Estimates from a network trained on simulations (not simulated directly).

compound  symmetry  functional  predicted band gap [eV]
rhombohedral NiGaF6  R-3  ML-hybrid DFT (HSE06)  3.22